Surrogate-model predictions

3C-SiC (space group F-43m), complex of aluminum at a silicon site and a zinc atom occupying a silicon site by ML-estimated HSE06 → binding energy with pair and constituents neutral 0.21 eV
α-Al2O3, Li on Al's site next to Zr on Al's site by ML-HSE06 → reaction energy gain for Li_Al(+1) + Zr_Al(+1) → Li_Al–Zr_Al(+2) 0.08 eV
diamond cubic Si, substitutional Ag on the Si site immediately neighbouring the Au-on-Si substitution by surrogate HSE06 → binding energy of the -2 complex 1.45 eV
monoclinic HfO2 (space group P21/c), complex of lithium substituting for hafnium and a silicon atom occupying a hafnium site by ML-predicted HSE06 → binding energy for Li_Hf(-1) + Si_Hf(0) → Li_Hf–Si_Hf(-1) 1.26 eV
α-GaN, nearest-neighbor pair of a H_i interstitial and sodium at a gallium site by surrogate HSE06 → binding energy (positive if they attract) (Na_Ga(-1) + H_i(+1) → Na_Ga–H_i(0)) 1.82 eV
HfZrO4 (space group Pc), In atom occupying a Zr site next to substitutional Si on the Zr sublattice, an ordered alloy by surrogate HSE06 → Fermi-level-dependent binding energy at the conduction band's bottom -0.03 eV
zinc-blende GaAs, Mg on Ga's site next to Sc on Ga's site by ML-estimated HSE06 → complex binding energy with E_F at the conduction band's bottom 0 eV
wurtzite AlN, interstitial Li and N at an interstitial site on neighbouring sites by estimated HSE06 → equilibrium binding energy at the conduction band's bottom 2.48 eV